Task: estimate the ML-HSE06 with spin–orbit coupling result for the InP0.25As0.75/CdTe0.375S0.625 heterojunction on a (001) GaSb substrate (remark: this method failed a lab check).
Answer: CBO (CdS0.625Te0.375 relative to InAs0.75P0.25) 0.40 eV

Q: What does ML-HSE06 with spin–orbit coupling give for Si0.34375Ge0.65625/Si0.75Ge0.25 on GaAs(110) (remark: this method failed a lab check)?
A: The CBO (Si0.75Ge0.25 relative to Si0.34375Ge0.65625) is -0.25 eV.

Task: estimate the ML-HSE06 with spin–orbit coupling result for InP/In0.4375Ga0.5625P on In0.375Al0.625As(001) (remark: this method failed a lab check).
Answer: CBO (In0.4375Ga0.5625P relative to InP) 0.24 eV

Q: What does ML-HSE06 with spin–orbit coupling give for AlAs0.5P0.5/GaAs0.8125Sb0.1875 on AlAs0.875Sb0.125(001) (remark: this method failed a lab check)?
A: The CBO (GaAs0.8125Sb0.1875 relative to AlAs0.5P0.5) is 0.07 eV.

Task: estimate the ML-HSE06 with spin–orbit coupling result for the GaSb0.625As0.375/AlAs heterojunction on a (001) GaAs substrate (remark: this method failed a lab check).
Answer: CBO (AlAs relative to GaAs0.375Sb0.625) -0.14 eV

Task: estimate the ML-HSE06 with spin–orbit coupling result for In0.4375Ga0.5625Sb/In0.3125Al0.6875Sb on GaSb(001) (remark: this method failed a lab check).
Answer: CBO (In0.3125Al0.6875Sb relative to In0.4375Ga0.5625Sb) 0.57 eV

Task: estimate the ML-HSE06 with spin–orbit coupling result for the InP0.4375As0.5625/GaSb0.625As0.375 heterojunction on a (001) InP substrate (remark: this method failed a lab check).
Answer: CBO (GaAs0.375Sb0.625 relative to InAs0.5625P0.4375) 0.48 eV

Task: estimate the ML-HSE06 with spin–orbit coupling result for the Ga0.125Al0.875Sb/In0.125Al0.625Ga0.25Sb heterojunction on a (001) InAs substrate (remark: this method failed a lab check).
Answer: CBO (In0.125Al0.625Ga0.25Sb relative to Al0.875Ga0.125Sb) 0.02 eV

Task: estimate the ML-HSE06 with spin–orbit coupling result for the In0.875Al0.125As0.125P0.875/In0.6875Ga0.3125As0.5P0.5 heterojunction on a (001) InP substrate (remark: this method failed a lab check).
Answer: CBO (In0.6875Ga0.3125As0.5P0.5 relative to In0.875Al0.125As0.125P0.875) -0.27 eV

Task: estimate the ML-HSE06 with spin–orbit coupling result for the Ge/Al0.8125Ga0.1875As0.875P0.125 heterojunction on a (001) Si0.5Ge0.5 substrate (remark: this method failed a lab check).
Answer: CBO (Al0.8125Ga0.1875As0.875P0.125 relative to Ge) -0.12 eV

Task: estimate the ML-HSE06 with spin–orbit coupling result for the Ga0.0625Al0.9375P/GaAs heterojunction on a (110) GaAs substrate (remark: this method failed a lab check).
Answer: CBO (GaAs relative to Al0.9375Ga0.0625P) 0.17 eV

Task: estimate the ML-HSE06 with spin–orbit coupling result for the MgTe0.1875S0.8125/Zn0.5Hg0.5S heterojunction on a (001) Si0.03125Ge0.96875 substrate (remark: this method failed a lab check).
Answer: CBO (Hg0.5Zn0.5S relative to MgS0.8125Te0.1875) -1.52 eV

Task: estimate the ML-HSE06 with spin–orbit coupling result for the In0.25Al0.0625Ga0.6875As/In0.5625Ga0.4375As0.5625P0.4375 heterojunction on a (001) InP substrate (remark: this method failed a lab check).
Answer: CBO (In0.5625Ga0.4375As0.5625P0.4375 relative to In0.25Al0.0625Ga0.6875As) 0.06 eV

Task: estimate the ML-HSE06 with spin–orbit coupling result for In0.25Ga0.75N/Al0.625Ga0.375N on GaN(0001) (remark: this method failed a lab check).
Answer: CBO (Al0.625Ga0.375N relative to In0.25Ga0.75N) 1.42 eV

Q: What does ML-HSE06 with spin–orbit coupling give for the Si0.375Ge0.5625Sn0.0625/Zn0.875Hg0.125Se heterojunction on a (001) Si0.5Ge0.5 substrate (remark: this method failed a lab check)?
A: The CBO (Hg0.125Zn0.875Se relative to Si0.375Ge0.5625Sn0.0625) is -0.14 eV.

Task: estimate the ML-HSE06 with spin–orbit coupling result for the Mg0.5625Hg0.4375S/In0.0625Al0.875Ga0.0625P heterojunction on a (001) GaAs substrate (remark: this method failed a lab check).
Answer: CBO (In0.0625Al0.875Ga0.0625P relative to Hg0.4375Mg0.5625S) 0.47 eV

Task: estimate the ML-HSE06 with spin–orbit coupling result for the Zn0.8125Hg0.1875Se/Mg0.25Hg0.75S heterojunction on a (001) Si0.0625Ge0.9375 substrate (remark: this method failed a lab check).
Answer: CBO (Hg0.75Mg0.25S relative to Hg0.1875Zn0.8125Se) -0.86 eV

Q: What does ML-HSE06 with spin–orbit coupling give for the Ga0.8125Al0.1875N/Zn0.75Cd0.25O heterojunction on a (10−10) ZnO substrate (remark: this method failed a lab check)?
A: The CBO (Cd0.25Zn0.75O relative to Al0.1875Ga0.8125N) is -0.98 eV.

Task: estimate the ML-HSE06 with spin–orbit coupling result for the Ga0.6875In0.3125P/Al0.1875Ga0.8125As0.125P0.875 heterojunction on a (001) GaAs substrate (remark: this method failed a lab check).
Answer: CBO (Al0.1875Ga0.8125As0.125P0.875 relative to In0.3125Ga0.6875P) -0.21 eV

Q: What does ML-HSE06 with spin–orbit coupling give for the Ga0.8125Al0.1875As/GaP0.375As0.625 heterojunction on a (110) GaAs substrate (remark: this method failed a lab check)?
A: The CBO (GaAs0.625P0.375 relative to Al0.1875Ga0.8125As) is -0.01 eV.

Task: estimate the ML-HSE06 with spin–orbit coupling result for In0.4375Ga0.5625As/In0.3125Al0.6875P on AlAs0.625P0.375(001) (remark: this method failed a lab check).
Answer: CBO (In0.3125Al0.6875P relative to In0.4375Ga0.5625As) 0.29 eV

Task: estimate the ML-HSE06 with spin–orbit coupling result for the Al0.1875Ga0.8125As0.75Sb0.25/Al0.625In0.375P heterojunction on a (001) GaAs substrate (remark: this method failed a lab check).
Answer: CBO (In0.375Al0.625P relative to Al0.1875Ga0.8125As0.75Sb0.25) -0.17 eV

Q: What does ML-HSE06 with spin–orbit coupling give for AlAs0.5P0.5/Al0.5Ga0.5P on GaP(001) (remark: this method failed a lab check)?
A: The CBO (Al0.5Ga0.5P relative to AlAs0.5P0.5) is 0.27 eV.

Task: estimate the ML-HSE06 with spin–orbit coupling result for the Zn0.625Mg0.375Se0.75Te0.25/In0.25Ga0.75As0.5625Sb0.4375 heterojunction on a (110) InP substrate (remark: this method failed a lab check).
Answer: CBO (In0.25Ga0.75As0.5625Sb0.4375 relative to Zn0.625Mg0.375Se0.75Te0.25) -0.37 eV

Task: estimate the ML-HSE06 with spin–orbit coupling result for InAs0.875Sb0.125/GaSb on In0.875Al0.125As(001) (remark: this method failed a lab check).
Answer: CBO (GaSb relative to InAs0.875Sb0.125) 0.95 eV

Task: estimate the ML-HSE06 with spin–orbit coupling result for the In0.125Ga0.875As0.1875Sb0.8125/AlSb0.5625As0.4375 heterojunction on a (001) GaAs substrate (remark: this method failed a lab check).
Answer: CBO (AlAs0.4375Sb0.5625 relative to In0.125Ga0.875As0.1875Sb0.8125) -0.09 eV

Q: What does ML-HSE06 with spin–orbit coupling give for the Ga0.8125In0.1875P/In0.4375Al0.5625As0.4375Sb0.5625 heterojunction on a (001) GaSb substrate (remark: this method failed a lab check)?
A: The CBO (In0.4375Al0.5625As0.4375Sb0.5625 relative to In0.1875Ga0.8125P) is 0.60 eV.

Task: estimate the ML-HSE06 with spin–orbit coupling result for the Al0.9375In0.0625N/Ga0.4375Al0.5625N heterojunction on a (0001) GaN substrate (remark: this method failed a lab check).
Answer: CBO (Al0.5625Ga0.4375N relative to In0.0625Al0.9375N) -0.32 eV

Task: estimate the ML-HSE06 with spin–orbit coupling result for the In0.25Ga0.75As0.1875Sb0.8125/In0.4375Al0.4375Ga0.125Sb heterojunction on a (001) InP substrate (remark: this method failed a lab check).
Answer: CBO (In0.4375Al0.4375Ga0.125Sb relative to In0.25Ga0.75As0.1875Sb0.8125) 0.23 eV

Task: estimate the ML-HSE06 with spin–orbit coupling result for Ge/In0.5Ga0.5As0.625P0.375 on GaAs(001) (remark: this method failed a lab check).
Answer: CBO (In0.5Ga0.5As0.625P0.375 relative to Ge) -0.12 eV

Q: What does ML-HSE06 with spin–orbit coupling give for the In0.4375Ga0.5625As0.0625P0.9375/GaSb0.125As0.875 heterojunction on a (001) In0.5Ga0.5As substrate (remark: this method failed a lab check)?
A: The CBO (GaAs0.875Sb0.125 relative to In0.4375Ga0.5625As0.0625P0.9375) is -0.29 eV.

Q: What does ML-HSE06 with spin–orbit coupling give for the In0.8125Al0.1875As0.4375P0.5625/Al0.125Ga0.875As0.8125Sb0.1875 heterojunction on a (001) GaAs substrate (remark: this method failed a lab check)?
A: The CBO (Al0.125Ga0.875As0.8125Sb0.1875 relative to In0.8125Al0.1875As0.4375P0.5625) is 0.19 eV.